Estimates, from a fitted model

Furthermore, InHg2I5 (space group I4/mcm) exhibits an ML-estimated lattice constant a of 7.72 Å.
// TaN0.7695F0.0405O0.13 [P-62m, no. 189]: ML-estimated in-plane lattice constant is 7.16 angstroms
Parameter used for DyMnCd (P-62m, no. 189) — ML-estimated a-axis lattice constant: 7.3 Å
The ML-estimated cell parameter a associated with LaSiAu3 (space group Pa-3, no. 205) is 0.731 nm.
The ML-estimated in-plane lattice constant of Re0.92W0.08B2 (P6_3/mmc, no. 194) is 2.792 ångströms.
The ML-estimated a-axis length of NdBeO2 [R-3m, no. 166] is of order 5.58 angstroms.
For comparison, Mn3PbN (Pm-3m, no. 221) has an ML-estimated lattice constant a of 0.403 nm.
Product: NaSr2ClS2 [P6222]
ML-estimated lattice constant a: 5.049 Å